Properties predicted by machine learning for materials that may not exist (not calculations)

| formula | symmetry | case | theory | remark | result |
|---|---|---|---|---|---|
| a-SnO2-ZnO-In2O3 (29.5 mol% ZnO and 5.3 mol% In2O3, balance SnO2) | - | - | ML-r²SCAN+rVV10 | a learned potential made the glass | Young's modulus 120 GPa |
| (211)-oriented AgGe2Pd8Se6 surface | P4/mmm | - | ML-r²SCAN+rVV10 | - | work function 5.09 eV |
| La2Ti4S11 | P63/m | - | ML-DFT (r2SCAN) | - | predicted energy band gap 0.69 eV |
| Nb2Ir2GaSb | I-42d | substitutional C impurity at the Sb site (C_Sb) | ML-hybrid DFT (HSE06) | further charges may be stable | charge-state transition level (+1/0) referenced to the VBM 0.27 eV |